Learned estimates of DFT results for possibly hypothetical materials (not first-principles results).

ML-r2SCAN predicts that CuBe2GaS4 (Pmn21) has a Debye temp. of 507 K.
ML-r2SCAN gives Na₄HfO₄ (#63) a Debye temp. of 355 K.